# Estimates from a network trained on simulations for real and hypothetical materials (not simulated directly)

Within ML-r²SCAN+rVV10, a film of Al (111) on polar orthorhombic hafnia-type ZrO₂ (110) (remark: this method failed a lab check) is found to have a work of separation of 1.45 J/m^2. a film of TiN (001) on KMgF₃ (110) was studied in ML-r²SCAN+rVV10 (remark: this method failed a lab check), where its work of separation equals 0.63 J/m^2. Within ML-r²SCAN+rVV10, a film of Cd (0001) on LiF (001) (remark: this method failed a lab check) is found to have a work of separation of 0.29 J/m^2. a film of Ga (010) on K-ended KMgF₃ (001) was studied in ML-r²SCAN+rVV10 (remark: this method failed a lab check), where its work of separation equals 0.19 J/m^2. Within ML-r²SCAN+rVV10, Nb(110) on Cu2O(111) (cuprite structure) (remark: this method failed a lab check) is found to have a work of separation of 3.68 J/m^2. Within ML-r²SCAN+rVV10, a film of K (110) on IrSi (010) (remark: this method failed a lab check) is found to have a work of separation of 1.49 J/m^2. Within ML-r²SCAN+rVV10, a film of Ag (111) on PbWO₄ (101) (remark: this method failed a lab check) is found to have a work of separation of 0.51 J/m^2. a film of Pd (001) on Ta₂Si (112) was studied in ML-r²SCAN+rVV10 (remark: this method failed a lab check), where its work of separation equals 5.00 J/m^2. Within ML-r²SCAN+rVV10, a film of CuAu (101) on Sc-ended ScB₂ (112̄1) (remark: this method failed a lab check) is found to have a work of separation of 2.48 J/m^2. Within ML-r²SCAN+rVV10, a film of La (001) on Ta₂Si (101) (remark: this method failed a lab check) is found to have a work of separation of 2.89 J/m^2. Within ML-r²SCAN+rVV10, a film of Rh (111) on VSi-ended V₃Si (001) (remark: this method failed a lab check) is found to have a work of separation of 5.36 J/m^2. a film of Pd (111) on LaGaO₃ (120) was studied in ML-r²SCAN+rVV10 (remark: this method failed a lab check), where its work of separation equals 1.38 J/m^2. a film of Cd (0001) on Si-ended La₂SiO₅ (010) was studied in ML-r²SCAN+rVV10 (remark: this method failed a lab check), where its work of separation equals 0.53 J/m^2. Within ML-r²SCAN+rVV10, a film of AgMg (110) on LiNbO₃ (112̄0) (remark: this method failed a lab check) is found to have a work of separation of 1.07 J/m^2. Within ML-r²SCAN+rVV10, a film of Ce (111) on Nb₂C (011̄2) (remark: this method failed a lab check) is found to have a work of separation of 3.21 J/m^2. a film of Pb (111) on SrF₂ (111) was studied in ML-r²SCAN+rVV10 (remark: this method failed a lab check), where its work of separation equals 0.29 J/m^2.